Surrogate-model predictions

{"formula": "SiGe (110) [F4̄3m] with a ZnAl₂O₄ (110) [Fd3̄m] overlayer", "xc": "surrogate r2SCAN+rVV10", "work of separation [J/m²]": 1.62}